Properties predicted by machine learning

Within ML-r2SCAN+rVV10 with HSE06 band edges, Br on S's site in Rb2S2 (P-62m) (remark: further charges may be stable) is found to have an E(0/1-) - E_VBM of 1.14 eV.
A Zr_Ac center in orthorhombic ScY₃Ac₂S₉ (#63) was studied in ML-r2SCAN+rVV10 with HSE06 band edges (remark: further charges may be stable), where its E(0/1-) - E_VBM equals 2.16 eV.
Within ML-r2SCAN with HSE06 band edges, a N_Si center in orthorhombic Sr₂Si (#62) (remark: further charges may be stable) is found to have an E(0/1-) - E_VBM of 0.84 eV.
Si on N's site in SrTi6ON8 (Ibca) was studied in ML-r2SCAN with HSE06 band edges (remark: further charges may be stable), where its E(0/1-) - E_VBM equals 1.38 eV.
Within ML-HSE06, a N_S center in hexagonal Co₂S₃ (#169) (remark: further charges may be stable) is found to have an E(0/1-) - E_VBM of 0.32 eV.
Within ML-r2SCAN with HSE06 band edges, a N_Se center in tetragonal InCuSe₂ (#122) (remark: further charges may be stable) is found to have an E(0/1-) - E_VBM of 0.01 eV.
Within ML-r2SCAN with HSE06 band edges, a Fe_Hf center in monoclinic SnHfSi₂O₇ (#5) (remark: further charges may be stable) is found to have an E(0/1-) - E_VBM of 0.84 eV.
A Hf_La center in cubic LaN (#225) was studied in ML-r2SCAN with HSE06 band edges (remark: further charges may be stable), where its E(0/1-) - E_VBM equals 1.13 eV.
Interstitial F in CaF2 (Pnma) was studied in ML-r2SCAN with HSE06 band edges (remark: further charges may be stable), where its E(0/1-) - E_VBM equals 2.81 eV.
Within ML-r2SCAN with HSE06 band edges, a Ni_Cu center in triclinic Cu₂H₉C₁₀IN₆ (#2) (remark: further charges may be stable) is found to have an E(0/1-) - E_VBM of 2.64 eV.
Within ML-r2SCAN+rVV10 with HSE06 band edges, a Te_In center in tetragonal InNaTe₂ (#122) (remark: further charges may be stable) is found to have an E(0/1-) - E_VBM of 1.06 eV.
Within ML-r2SCAN with HSE06 band edges, a Na_Ba center in triclinic Al₄Ba₃O₉ (#2) (remark: further charges may be stable) is found to have an E(0/1-) - E_VBM of 1.61 eV.
An Al_Sn center in tetragonal SnMgCu₂Se₄ (#82) was studied in ML-r2SCAN with HSE06 band edges (remark: further charges may be stable), where its E(0/1-) - E_VBM equals 0.03 eV.
Ga on Si's site in SiSeS (C2/m) was studied in ML-HSE06 (remark: further charges may be stable), where its E(0/1-) - E_VBM equals 0.77 eV.
Within ML-r2SCAN with HSE06 band edges, a Mg_Y center in rhombohedral Y₂C₃N₆ (#167) (remark: further charges may be stable) is found to have an E(0/1-) - E_VBM of 1.24 eV.
Within ML-HSE06, V on Gd's site in GdO(OH) (P21/m) (remark: further charges may be stable) is found to have an E(0/1-) - E_VBM of 3.72 eV.
Within ML-HSE06, a Be_Ba center in orthorhombic AlBaNaF₆ (#33) (remark: further charges may be stable) is found to have an E(0/1-) - E_VBM of 7.76 eV.
Within ML-r2SCAN with HSE06 band edges, a Sc_O center in cubic WVScO₇ (#198) (remark: further charges may be stable) is found to have an E(0/1-) - E_VBM of 4.16 eV.
Within ML-HSE06, a V_Zr center in triclinic Zr₁₅PoO₃₂ (#1) (remark: further charges may be stable) is found to have an E(0/1-) - E_VBM of 1.14 eV.
A Se_P center in cubic SiP₄Se₈ (#216) was studied in ML-r2SCAN+rVV10 with HSE06 band edges (remark: further charges may be stable), where its E(0/1-) - E_VBM equals 0.81 eV.
Within ML-HSE06, an In_Si center in pyrochlore In₂Si₂O₇ (remark: further charges may be stable) is found to have an E(0/1-) - E_VBM of 0.85 eV.
A V_Mo center in hexagonal MoSeO (#187) was studied in ML-r2SCAN+rVV10 with HSE06 band edges (remark: further charges may be stable), where its E(0/1-) - E_VBM equals 0.66 eV.
Te on Sb's site in Al2AsSb (Imm2) was studied in ML-r2SCAN+rVV10 with HSE06 band edges (remark: further charges may be stable), where its E(0/1-) - E_VBM equals 1.59 eV.
Within ML-DD-RSH-CAM, Nb on Ca's site in CaNb2O6 (Pbcn) (remark: further charges may be stable) is found to have an E(0/1-) - E_VBM of 5.46 eV.
An In_Sn center in orthorhombic Sn₇Ti₃O₂₀ (#65) was studied in ML-r2SCAN with HSE06 band edges (remark: further charges may be stable), where its E(0/1-) - E_VBM equals 0.54 eV.
A N_S center in orthorhombic Ga₃AsS₃ (#17) was studied in ML-r2SCAN+rVV10 with HSE06 band edges (remark: further charges may be stable), where its E(0/1-) - E_VBM equals 0.44 eV.
An As_Se center in orthorhombic NbK₃Se₄ (#62) was studied in ML-HSE06 (remark: further charges may be stable), where its E(0/1-) - E_VBM equals 1.27 eV.
Within ML-DD-RSH-CAM, a V_Rb center in orthorhombic Cs₂RbBO₃ (#59) (remark: further charges may be stable) is found to have an E(0/1-) - E_VBM of 2.22 eV.
Within ML-r2SCAN with HSE06 band edges, a S_Zn center in orthorhombic ZnCdS₂ (#33) (remark: further charges may be stable) is found to have an E(0/1-) - E_VBM of 1.90 eV.
Within ML-r2SCAN with HSE06 band edges, a Nb_Si center in tetragonal ZnSiAs₂ (#122) (remark: further charges may be stable) is found to have an E(0/1-) - E_VBM of 1.15 eV.
Sb vacancy in V5SbO15 (P4/n) was studied in ML-r2SCAN with HSE06 band edges (remark: further charges may be stable), where its E(0/1-) - E_VBM equals 1.10 eV.
A N_Te center in monoclinic Ga₃Cu₃Te₄Se₂ (#5) was studied in ML-DD-RSH-CAM (remark: further charges may be stable), where its E(0/1-) - E_VBM equals 0.04 eV.